Estimated by a model fitted to DFT

According to estimated r²SCAN+rVV10, TiSi2(001) [Cmcm] on top of MoB(001) has an interfacial work of separation of 3.43 J m-2.
According to estimated r²SCAN+rVV10, Ta-terminated Ta2B(001) (CuAl2 type) covered by Pd(111) (remark: this method has passed no lab check, and failed one on pairs that react) has an interfacial work of separation of 5.44 J m-2.
At the estimated r²SCAN+rVV10 level, Fm-3m Au(111) on P-421m BaS3(101) (remark: this method failed a lab check: work of separation) shows an interfacial work of separation of 0.86 J m-2.
According to estimated r²SCAN+rVV10, P-3m1 Ta2C(0001) on I4/mmm Pt2Si(101) has an interfacial work of separation of 4.21 J m-2.